Estimates for ideal, clean interfaces

CrB(010)/Al(100) junction by surrogate r2SCAN+rVV10 → work of separation per unit area 5.08 J m-2
Sr3As4(110)/PbS(100) junction by surrogate r2SCAN+rVV10 → work of separation per unit area 0.69 J m-2
Fe2B(001)/Ti3SiC2(0001) junction by surrogate r2SCAN+rVV10 → work of separation per unit area 5 J m-2
NbC(100)/FeAl3Si2(110) junction by surrogate r2SCAN+rVV10 → work of separation per unit area 2.53 J m-2
K3P(10-10)/KAgO(101) junction by surrogate r2SCAN+rVV10 → work of separation per unit area 0.47 J m-2
Hf(0001) on IrO2(110) (rutile structure) by surrogate r2SCAN+rVV10 (remark: this method has passed no lab check, and failed one on pairs that react) → interface separation energy 5.67 J m-2
Ni2Ge(101)/BiTi8O7(010) junction by surrogate r2SCAN+rVV10 → work of separation per unit area 2.38 J m-2
P63/mmc AuSn(10-10) on Fm-3m Pt(110) by surrogate r2SCAN+rVV10 → work of separation per unit area 3.25 J m-2
V2GaC(0001)/cubic ZnS(111)B junction by surrogate r2SCAN+rVV10 (remark: this method failed a lab check: work of separation) → work of separation per unit area 3 J m-2
AcH2(111)/TiSe2(0001) junction by surrogate r2SCAN+rVV10 → work of separation per unit area 1.54 J m-2
P42/mnm MgF2(110) on P-4m2 InGaSb2(112) [zincblende (110)] by surrogate r2SCAN+rVV10 → work of separation per unit area 0.51 J m-2
HgIn(01-12)/TiAl(101) junction by surrogate r2SCAN+rVV10 → work of separation per unit area 2.07 J m-2
LuRh2(100)/K3AuO(100) junction by surrogate r2SCAN+rVV10 (remark: this method failed a lab check: work of separation) → work of separation per unit area 1.29 J m-2
BaCl2(100)/CdTe(110) junction by surrogate r2SCAN+rVV10 → work of separation per unit area 0.35 J m-2
MoSi2(110)/Sm2O2Te(101) junction by surrogate r2SCAN+rVV10 (remark: this method failed a lab check: work of separation) → work of separation per unit area 1.17 J m-2
Pm-3m YAg(110) on P63mc ZnO(11-20) by surrogate r2SCAN+rVV10 (remark: this method failed a lab check: work of separation) → work of separation per unit area 2.4 J m-2
Nb-terminated 211 MAX-type Nb2AlC(0001)–Ni(111) interface by surrogate r2SCAN+rVV10 (remark: this method has passed no lab check, and failed one on pairs that react) → interface separation energy 5.39 J m-2
NbAu2(10-10)/CuGaS2(103) junction by surrogate r2SCAN+rVV10 (remark: this method failed a lab check: work of separation) → work of separation per unit area 2.82 J m-2
MnPd(110)/ZrB12(111) junction by surrogate r2SCAN+rVV10 → work of separation per unit area 4.02 J m-2
PbF2(110)/Au2O3(110) junction by surrogate r2SCAN+rVV10 → work of separation per unit area 0.82 J m-2
rutile-type IrO2(100)–Zr(0001) interface by surrogate r2SCAN+rVV10 (remark: this method has passed no lab check, and failed one on pairs that react) → interface separation energy 6.34 J m-2
Zr(10-10)/K2Se3(110) junction by surrogate r2SCAN+rVV10 (remark: this method failed a lab check: work of separation) → work of separation per unit area 2.72 J m-2
TiSi2(010) [Cmcm]/CaO(100) junction by surrogate r2SCAN+rVV10 (remark: this method failed a lab check: work of separation) → work of separation per unit area 2.33 J m-2
VIr3(110)/PrMg(110) junction by surrogate r2SCAN+rVV10 → work of separation per unit area 4.38 J m-2
NdPt2(100)/SrHg(100) junction by surrogate r2SCAN+rVV10 → work of separation per unit area 2.34 J m-2
C2/m Ni3Sn4(20-1) on P-4m2 AlInP2(100) [zincblende (110)] by surrogate r2SCAN+rVV10 (remark: this method failed a lab check: work of separation) → work of separation per unit area 1.42 J m-2
P4/nmm LaSF(001) on I4mm BaSrTi2O6(110) [perovskite (100)] by surrogate r2SCAN+rVV10 → work of separation per unit area 0.95 J m-2
Hf3Ge2(100)/MgTe(10-10) junction by surrogate r2SCAN+rVV10 (remark: this method failed a lab check: work of separation) → work of separation per unit area 1.29 J m-2
TiSe(10-10)/ThIr5(10-10) junction by surrogate r2SCAN+rVV10 → work of separation per unit area 3.01 J m-2
SbI3(01-12)/rhombohedral Al2O3(01-12) junction by surrogate r2SCAN+rVV10 → work of separation per unit area 0.39 J m-2
NbGa3(112)/Mo2GaC(0001) junction by surrogate r2SCAN+rVV10 → work of separation per unit area 4.39 J m-2
Fd-3m HfMo2(111) on Pmmn Cu3Al(100) by surrogate r2SCAN+rVV10 → work of separation per unit area 4.09 J m-2